We used a machine-learned model to estimate what the named method would give for every value below; these are not calculations or measurements. Some random noise has been added.

Estimated r2SCAN predicts the minimum segregation energy (interface minus semiconductor interior, at the most favourable site) for Ni at an interstitial site at the buried interface of Ga-covered Si(111) (remark: an idealized interface) to be -1.28 eV.
For a system consisting of the 1NN complex of an extra Ta atom between lattice sites with Ga on the Ge sublattice in germanium, the estimated HSE06 complex binding energy (sum of the two neutral formation energies minus that of the neutral pair) is about 1.40 eV.
Estimated pair binding strength (energy by which the neutral pair lies below its separate neutral constituents) for the Cr interstitial directly beside a single Zr interstitial in SiGe (F-43m) (estimated HSE06): 1.3 eV.
Estimated HSE06 puts the pair dissociation energy (energy needed to split the neutral pair into isolated neutral defects) for the Te-on-Se substitution in the first coordination shell of Ca occupying one W site in bulk 2H-WSe2 at about 0.3 eV.
For the pair binding energy of an interstitial Au atom adjacent to O on the P sublattice in zinc-blende InP (remark: all defects neutral), estimated HSE06 yields 1.1 eV.
Modelling Bi substituting for Si placed at the SrSi-on-SiGe(110) interface (remark: an idealized interface) with estimated r2SCAN, one finds that the segregation energy per atom (most stable interface position minus a position inside the semiconductor) is -1.8 eV.
For the pair binding energy (neutral charge states, negative if unbound) of the nearest-neighbour pair of Sn on a host lattice site and Li on the Si sublattice in Si, estimated HSE06 yields 1.39 eV.
For the separation energy per unit area (after relaxation, impurity kept on the side that minimizes the energy) for the Au(111)/SiC(110) (zinc blende structure) junction incorporating 4.3e14 atoms/cm² of Ti (remark: not checked against measurements), the estimated r2SCAN value is 2.4 J/m2.
The short answer is that the estimated r2SCAN+rVV10 relaxed work of adhesion for the Ag(111)/Ti2N(101) (anti-rutile structure) boundary decorated with Cl at a dose of 9.7e14 cm^-2 (remark: this method has passed no lab check, and failed one on pairs that react) is 0.71 J/m².
At the estimated r2SCAN level, the interfacial segregation energy (energy at the preferred interface site, taking the semiconductor interior as zero) for an interface between ZrC (rock salt) and SiGe(001) containing one Mn atom in an interstitial position (remark: an idealized interface) is -2.4 eV.
For the Cu(111)/B-ended HfB2(0001) (aluminium diboride structure) interface after the addition of 7.8e14 atoms/cm² of H (remark: this method has passed no lab check, and failed one on pairs that react), the relaxed separation work at the estimated r2SCAN+rVV10 level of theory is 2.22 J/m².
